Machine-learning estimates, not calculations

We ran ML-predicted hybrid DFT (HSE06) on the (Ag$_{Mg}$–Ga$_{Mg}$) defect complex in magnesium oxide and found that its complex binding energy (neutral defects, positive = bound) is 4.11 eV.
When the (Ga$_{O}$–Cu$_{i}$) defect complex in α-alumina (R-3c) is calculated with ML-predicted hybrid DFT (HSE06), the complex binding energy ((Ga$_{O}$–Cu$_{i}$) (q = -1) from Ga$_{O}$ (q = -2) + Cu$_{i}$ (q = +1), positive = bound) is 1.98 eV.
When the (Zr$_{In}$–Vac$_{In}$) defect complex in IGZO (P2/m) (ordered alloy) is calculated with ML-estimated hybrid DFT (HSE06), the complex binding energy ((Zr$_{In}$–Vac$_{In}$) (q = +1) from Zr$_{In}$ (q = +1) + Vac$_{In}$ (q = 0), positive = bound) is 0.49 eV.
When the (Ba$_{Zr}$–W$_{Hf}$) defect complex in HZO (Pc) (ordered alloy) is calculated with ML-hybrid DFT (HSE06), the complex binding energy ((Ba$_{Zr}$–W$_{Hf}$) (q = -4) from Ba$_{Zr}$ (q = -2) + W$_{Hf}$ (q = -2), positive = bound) is -0.18 eV.
When Ba on Zr's site next to In on Zr's site in monoclinic ZrO2 (P21/c) is calculated with surrogate hybrid DFT (HSE06) (remark: shallow levels aren't counted), the (-/3-) charge transition level above the VBM is 2.05 eV.
When the (Mo$_{C}$–F$_{i}$) defect complex in carbon (Fd-3m) is calculated with ML-hybrid DFT (HSE06) (remark: shallow levels aren't counted), the (+/0) charge transition level below the CBM is 2.25 eV.
We ran ML-estimated hybrid DFT (HSE06) on the (Ba$_{Si}$–Co$_{i}$) defect complex in 4H-silicon carbide (remark: shallow levels aren't counted) and found that its (2+/+) charge transition level above the VBM is 0.19 eV.
We ran ML-estimated DFT (r2SCAN) on Bi migration by the interstitial mechanism in SnO2 (P42/mnm) (rutile, charge +1) and found that its migration barrier is 0.92 eV.
We ran estimated DFT (r2SCAN) on interstitial Ta diffusion in aluminum arsenide (q=+2) and found that its migration barrier is 2.02 eV.
When the (Br$_{Te}$–Te$_{i}$) defect complex in cadmium telluride is calculated with estimated hybrid DFT (HSE06), the complex binding energy (Fermi level at the valence band maximum, positive = bound) is -0.02 eV.
We ran ML-hybrid DFT (HSE06) on Sc on Si's site next to interstitial O in beta-Si3N4 (P63/m) (remark: shallow levels aren't counted) and found that its (0/-) charge transition level above the VBM is 0.87 eV.
We ran surrogate hybrid DFT (HSE06) on the (Zr$_{Sc}$–Cu$_{i}$) defect complex in cubic scandium oxide (Ia-3) (remark: shallow levels aren't counted) and found that its (2+/0) charge transition level above the VBM is 4.57 eV.
We ran ML-hybrid DFT (HSE06) on the (Na$_{Al}$–Ti$_{Al}$) defect complex in aluminum nitride (remark: shallow levels aren't counted) and found that its (-/2-) charge transition level above the VBM is 4.72 eV.
We ran ML-predicted DFT (r2SCAN) on interstitial Cr diffusion in beryllium oxide (P6$_3$mc) (wurtzite, q=+2) and found that its migration barrier is 1.64 eV.
We ran estimated hybrid DFT (HSE06) on the (C$_{i}$–Cu$_{i}$) defect complex in A-lanthanum oxide and found that its complex binding energy ((C$_{i}$–Cu$_{i}$) (q = -1) from C$_{i}$ (q = -2) + Cu$_{i}$ (q = +1), positive = bound) is 1.05 eV.
We ran ML-predicted hybrid DFT (HSE06) on Ge on B's site next to interstitial H in BN (F-43m) and found that its complex binding energy (neutral defects, positive = bound) is 3.48 eV.
We ran ML-hybrid DFT (HSE06) on the (C$_{O}$–Vac$_{Ga}$) defect complex in monoclinic gallium oxide (remark: shallow levels aren't counted) and found that its (4+/3+) charge transition level above the VBM is 1.6 eV.
We ran surrogate hybrid DFT (HSE06) on B on Zn's site next to a vacancy of Zn in zinc-blende ZnS (F-43m) and found that its complex binding energy ((B$_{Zn}$–Vac$_{Zn}$) (q = +1) from B$_{Zn}$ (q = +1) + Vac$_{Zn}$ (q = 0), positive = bound) is 0.52 eV.
When the (P$_{Si}$–Si$_{i}$) defect complex in silicon is calculated with ML-predicted hybrid DFT (HSE06) (remark: shallow levels aren't counted), the (0/-) charge transition level above the VBM is 0.83 eV.
We ran surrogate DFT (r2SCAN) on interstitial W diffusion in gallium antimonide (q=+2) and found that its migration barrier is 1.2 eV.
We ran estimated hybrid DFT (HSE06) on the (Mo$_{Ge}$–F$_{i}$) defect complex in quartz-type germanium dioxide (remark: shallow levels aren't counted) and found that its (0/-) charge transition level above the VBM is 4 eV.
We ran ML-predicted DFT (r2SCAN) on diffusion of Si-site S via Si vacancies in cobalt disilicide (Fm-3m) (fluorite-type) and found that its migration barrier is 2.09 eV.
When the (Ga$_{Ca}$–Vac$_{F}$) defect complex in fluorite calcium fluoride is calculated with ML-hybrid DFT (HSE06) (remark: shallow levels aren't counted), the (2+/0) charge transition level below the CBM is 3.07 eV.
We ran ML-DFT (r2SCAN) on Au migration by the interstitial mechanism in Ge (Fd-3m) (diamond-cubic, charge -1) and found that its migration barrier is 0.46 eV.
When Cl on S's site next to W on Mo's site in 2H-MoS2 (P63/mmc) is calculated with ML-predicted hybrid DFT (HSE06) (remark: shallow levels aren't counted), the (+/0) charge transition level above the VBM is 0.82 eV.
When the (Be$_{i}$–N$_{i}$) defect complex in alpha-quartz silica is calculated with ML-hybrid DFT (HSE06) (remark: shallow levels aren't counted), the (3+/2+) charge transition level above the VBM is 0.08 eV.
When the (Ti$_{Hf}$–Ni$_{i}$) defect complex in monoclinic hafnium oxide (P2$_1$/c) is calculated with ML-hybrid DFT (HSE06), the complex binding energy ((Ti$_{Hf}$–Ni$_{i}$) (q = +3) from Ti$_{Hf}$ (q = 0) + Ni$_{i}$ (q = +3), positive = bound) is 0.43 eV.
We ran ML-estimated hybrid DFT (HSE06) on the (W$_{In}$–Vac$_{O}$) defect complex in c-indium oxide and found that its complex binding energy (Fermi level at the conduction band minimum, positive = bound) is 0.15 eV.
When Ba on Si's site next to F on N's site in Si2N2O (Cmc21) is calculated with ML-estimated hybrid DFT (HSE06) (remark: shallow levels aren't counted), the (2-/4-) charge transition level below the CBM is 0.24 eV.
We ran ML-estimated hybrid DFT (HSE06) on the (Zr$_{In}$–Vac$_{P}$) defect complex in indium phosphide and found that its complex binding energy ((Zr$_{In}$–Vac$_{P}$) (q = 0) from Zr$_{In}$ (q = +1) + Vac$_{P}$ (q = -1), positive = bound) is 0.47 eV.
When the (Ba$_{Si}$–Vac$_{Ge}$) defect complex in zinc-blende GeSi (F-43m) (ordered alloy) is calculated with surrogate hybrid DFT (HSE06), the complex binding energy ((Ba$_{Si}$–Vac$_{Ge}$) (q = -2) from Ba$_{Si}$ (q = -1) + Vac$_{Ge}$ (q = -1), positive = bound) is 3.06 eV.
When the (Na$_{Ti}$–Vac$_{Ti}$) defect complex in rutile titanium dioxide (P4$_2$/mnm) is calculated with estimated hybrid DFT (HSE06), the complex binding energy ((Na$_{Ti}$–Vac$_{Ti}$) (q = -7) from Na$_{Ti}$ (q = -3) + Vac$_{Ti}$ (q = -4), positive = bound) is -0.6 eV.